ML estimates (not simulated directly)

Within ML-r²SCAN+U, FFeO3Sn (#14) (remark: without LO-TO splitting) is found to have a top zone-centre optical mode of 752 1/cm.
Within ML-hybrid DFT (HSE06), Ca4CdHgMg4S10 (#4) is found to have a predicted E_g of 3.03 eV.
TlW on amorphous HfO2 with 7 O/nm² between them was studied in ML-DFT (r2SCAN) (remark: a learned potential made the glass), where its ideal work of separation with unrelaxed surfaces equals 2.16 J/m^2.
Hf2SO4(PO4)2 (Pbcn) was studied in ML-DFT (r2SCAN), where its m_e* equals 5.0 m0.